LaCu2(0001) on PbSe(100) was studied in ML-r²SCAN+rVV10 with HSE06 band edges (remark: this method failed a lab check), where its electron injection barrier equals -0.19 eV.

Within ML-r²SCAN+rVV10 with HSE06 band edges, WC(11-20) on Y3TaO7(010) (remark: this method failed a lab check) is found to have an electron injection barrier of 1.66 eV.

Cu3Al(001) on Sc2S3(111) was studied in ML-r²SCAN+rVV10 with HSE06 band edges (remark: this method failed a lab check), where its electron injection barrier equals 0.23 eV.

Cu2SnTe3(010) on BP(110) was studied in ML-r²SCAN+rVV10 with HSE06 band edges (remark: this method failed a lab check), where its electron injection barrier equals 1.26 eV.

Within ML-r²SCAN+rVV10 with HSE06 band edges, Ti2AlC(0001) on MgGeAs2(001) (remark: this method failed a lab check) is found to have an electron injection barrier of 0.93 eV.

Fddd TiSi2(111) on I4mm CaSrTi2O6(110) [perovskite (100)], fit 2 was studied in ML-r²SCAN+rVV10 with HSE06 band edges (remark: this method failed a lab check), where its electron injection barrier equals 0.32 eV.

Within ML-r²SCAN+rVV10 with HSE06 band edges, Fd-3m Fe3O4(100) on R-3m CdCN2(01-12) (remark: this method failed a lab check) is found to have an electron injection barrier of 1.67 eV.

Fd-3m LaNi2(110) on Pnma SnSe(100) was studied in ML-r²SCAN+rVV10 with HSE06 band edges (remark: this method failed a lab check), where its electron injection barrier equals 0.09 eV.

P42/mnm RuO2(110) on Pmn21 AgCu2PS4(010) was studied in ML-r²SCAN+rVV10 with HSE06 band edges (remark: this method failed a lab check), where its electron injection barrier equals 1.87 eV.

Within ML-r²SCAN+rVV10 with HSE06 band edges, Fe(111) on HfSe3(001) (remark: this method failed a lab check) is found to have an electron injection barrier of 0.11 eV.

Within ML-r²SCAN+rVV10 with HSE06 band edges, Ca(111) on NbFeSb(110) (remark: this method failed a lab check) is found to have an electron injection barrier of 0.61 eV.

Within ML-r²SCAN+rVV10 with HSE06 band edges, TiRu(110) on BaMg2P2(0001) (remark: this method failed a lab check) is found to have an electron injection barrier of 0.07 eV.

Within ML-r²SCAN+rVV10 with HSE06 band edges, Hf3Ge2(110) on ThO2(111) (remark: this method failed a lab check) is found to have an electron injection barrier of 1.59 eV.

MoSi2(001) on CaWO4(001) was studied in ML-r²SCAN+rVV10 with HSE06 band edges (remark: this method failed a lab check), where its electron injection barrier equals 0.81 eV.

Cu6Sn5(110) on CuBSe2(101) was studied in ML-r²SCAN+rVV10 with HSE06 band edges (remark: this method failed a lab check), where its electron injection barrier equals 1.66 eV.

Pt(100) on MgTa2O6(100) was studied in ML-r²SCAN+rVV10 with HSE06 band edges (remark: this method failed a lab check), where its electron injection barrier equals 1.42 eV.